Machine-learning estimates, not calculations

Formula & Functional & Remark & Ideal work of separation [J/m²] \\
\hline
chalcopyrite AgGaTe₂(101) with a tetragonal SnO₂(110) overlayer & ML-predicted r2SCAN+rVV10 & - & 1 \\
hexagonal HfB₂(0001) with a cubic HfB₁₂(111) overlayer & ML-predicted r2SCAN+rVV10 & - & 8.7 \\
CsCl-type YbIn(100) with a tetragonal WSi₂(110) overlayer & ML-predicted r2SCAN+rVV10 & - & 2.5 \\
P-43m Cu3TaS4(110) on F-43m HoNiSb(110) & ML-predicted r2SCAN+rVV10 & - & 1.3 \\
orthorhombic Ba₂PdF₆(100) with a B₂₇-TiB(210) overlayer & ML-predicted r2SCAN+rVV10 & this method failed a lab check: work of separation & 2 \\
D0a TaNi₃(001) with a trigonal TiTe₂(0001) overlayer & ML-predicted r2SCAN+rVV10 & - & 1.6 \\
hexagonal WS₂(0001) with a cubic YIr₂(111) overlayer & ML-predicted r2SCAN+rVV10 & this method failed a lab check: work of separation & 1.6 \\
Ag(111)/C49-structured HfSi₂(111) interface & ML-predicted r2SCAN+rVV10 & this method has passed no lab check, and failed one on pairs that react & 2 \\
rhombohedral B₁₃C₂(0001) with a monoclinic MoO₂(101̄) overlayer & ML-predicted r2SCAN+rVV10 & - & 3.3 \\
hexagonal MgTe(101̄0) with a cubic LiCl(100) overlayer & ML-predicted r2SCAN+rVV10 & - & 0.3 \\
hexagonal TiB₂(101̄1) with a hexagonal YCu₅(112̄1) overlayer & ML-predicted r2SCAN+rVV10 & - & 3.5 \\
rhombohedral ZnPdF₆(011̄2) with a rhombohedral LaAlO₃(0001) overlayer & ML-predicted r2SCAN+rVV10 & - & 1.4 \\
monoclinic SrGeO₃(111̄) with an orthorhombic IrGe(011) overlayer & ML-predicted r2SCAN+rVV10 & this method failed a lab check: work of separation & 0.7 \\
orthorhombic BaBr₂(100) with a cubic Ta₃Al₂C(100) overlayer & ML-predicted r2SCAN+rVV10 & this method failed a lab check: work of separation & 0.9 \\
Re(0001)/Si-terminated X1 oxyorthosilicate-structured La₂SiO₅(010) interface & ML-predicted r2SCAN+rVV10 & this method failed a lab check: a work of adhesion's change between two substrates & 1.1 \\
tetragonal PdS(100) with a tetragonal TiH₂(112) overlayer & ML-predicted r2SCAN+rVV10 & this method failed a lab check: work of separation & 2.4 \\
P-3m1 ZrS2(0001) on Fd-3m Si(100) & ML-predicted r2SCAN+rVV10 & - & 0.8 \\
hexagonal MgB₂(101̄0) with a fcc Au(111) overlayer & ML-predicted r2SCAN+rVV10 & - & 2.3 \\
Cmce CoGe2(110) on Pm-3m NiAl(110) & ML-predicted r2SCAN+rVV10 & - & 2.7 \\
orthorhombic Pd₃B(010) with a hexagonal Pr(0001) overlayer & ML-predicted r2SCAN+rVV10 & - & 3.3 \\
P6/mmm TiB2(10-11) on P63/mmc Zr2InN(0001) & ML-predicted r2SCAN+rVV10 & - & 4.5 \\
hexagonal Ta₄AlC₃(0001) with a D022 NbGa₃(001) overlayer & ML-predicted r2SCAN+rVV10 & - & 4.5 \\
tetragonal ZrAl₃(001) with a cubic HfRu(110) overlayer & ML-predicted r2SCAN+rVV10 & - & 3.6 \\
orthorhombic InVO₄(010) with a cubic C(111) overlayer & ML-predicted r2SCAN+rVV10 & - & 2.3 \\